At the ML-PBEsol level, Re5Al3 intermetallic (space group P4/nmm, #129) shows a room-temperature resistivity of 33.1 micro-ohm cm.
According to ML-r2SCAN, quasi-harmonic to first order, calcium holmium zinc nitride (Ca8Ho3Zn16N12) (space group P-43m, #215) has an average linear CTE at 300 K (r2SCAN) of 12.4 ×10⁻⁶ K⁻¹.